Values estimated by a neural network for materials that may not exist:

Calculations on I4/mmm In(001) on Fd-3m C(111), fit 3 with ML-r²SCAN+rVV10 with HSE06 band edges (remark: this method failed a lab check) yield a φ_Bn of 4.14 eV.
With ML-r²SCAN with HSE06 band edges, we obtain for As incorporated on the O sublattice in La₂BaO₄ [Fd3̄m] (in the growth that favours it most) (remark: further charges may be stable) a formation energy for E_F in the middle of the band gap of 2.50 eV.
Calculations on a β-(AlₓGa₁₋ₓ)₂O₃ (x = 0.375)/β-Al₁.₅In₀.₂₅Ga₀.₂₅O₃ heterostructure grown on β-Al₀.₅Ga₁.₅O₃(010) with an ML model of a dielectric-dependent hybrid with spin–orbit coupling (remark: this method failed a lab check) yield a conduction band discontinuity ΔE_c (positive if higher in β-Al₁.₅In₀.₂₅Ga₀.₂₅O₃) of 0.16 eV.
With ML-r²SCAN, we obtain for BeGa2S4 [I-4] a Tr(κ_L)/3 of the isotopically pure material at 300 K (BTE, r2SCAN functional) of 18.9 W/(m·K).
With ML-r²SCAN, we obtain for Sr and Ti on each other's sites in Sr2CaTi2O7 [P-1] (charge: 0) an energy cost of swapping two nearby atoms of 4.16 eV.
Calculations on interstitial N in Ce2ON2 [I4/mmm] with ML-HSE06 (remark: further charges may be stable) yield a (+1/0) donor level above the valence band of 1.00 eV.
Calculations on TlCoNpS3 [Cc] with ML-r²SCAN+rVV10 yield a shear elastic modulus of 20.6 GPa.
With ML-r²SCAN+rVV10, we obtain for amorphous La59Ba41 oxide (remark: a learned potential made the glass) a formation energy E_f of -3.32 eV per atom.
Calculations on V₁₂Ti₉Mg₃Sb₈ [R32] with ML-r²SCAN yield a bulk modulus B of 108 GPa.
With ML-r²SCAN, we obtain for a film of Rh₂Si on N-terminated diamond (111) an interface energy of 4.97 J/m2.
Calculations on the Si₂N₂O (110)–Cd (0001) interface with ML-r²SCAN+rVV10 with HSE06 band edges yield a φ_Bn of 4.12 eV.
With ML-r²SCAN+rVV10 with HSE06 band edges, we obtain for a H-phase Ti₂AlN (101̄0)/orthorhombic perovskite GdGaO₃ (001) Schottky contact (remark: this method failed a lab check; 4f levels left out) a φ_Bn of 1.64 eV.
Calculations on Zr₅O₆Se₄(103) surface [I4/mmm] with ML-r²SCAN yield a surface formation energy of 0.94 J/m2.
Calculations on I41/amd BaCu2O2(100) on F-43m GaAs(100), fit 2 with ML-r²SCAN+rVV10 with HSE06 band edges yield a valence band discontinuity ΔE_v (positive if higher in BaCu₂O₂) of -1.04 eV.
Calculations on SrGe₅Se₆ [C2/m] with ML-r²SCAN+rVV10 yield a bulk modulus B of 51.4 GPa.
Calculations on Po vacancy in Th3PoO8 [Cm] (in the growth that favours it most) with ML-r²SCAN with HSE06 band edges (remark: further charges may be stable) yield a formation energy for E_F in the middle of the band gap of 0.73 eV.
Calculations on Gd3Ho2Th4Si3C3 [Fmmm] with ML-PBEsol yield a shear elastic modulus of 50 GPa.
Calculations on Mn incorporated on the Pt sublattice in PtLa₂BaO₅ [P4/mbm] (in the growth that favours it most) with ML-r²SCAN with HSE06 band edges (remark: further charges may be stable) yield a formation energy for E_F in the middle of the band gap of 1.35 eV.
Calculations on Al₂GaAs₃ [Cc] with ML-r²SCANh yield a high-frequency dielectric constant of 8.8.
Calculations on Cu2InSn [Pmmn] with ML-r²SCAN yield an estimated band gap of 0.00 eV.
With ML-r²SCAN, we obtain for GaSnSi [I4/mmm] an estimated band gap of 0.00 eV.
With ML-r²SCAN, we obtain for a film of RhSi on F-terminated diamond (001) an interface energy of -2.44 J/m2.
With ML-r²SCAN+rVV10, we obtain for cubic FeRh (110) deposited on orthorhombic ThS₂ (001) (remark: this method failed a lab check) an ideal work of separation of 1.90 J/m2.
With ML-r²SCAN+rVV10 with HSE06 band edges, we obtain for Pd(111) on WO3(−101) (monoclinic tungsten trioxide structure) a φ_Bn of 0.11 eV.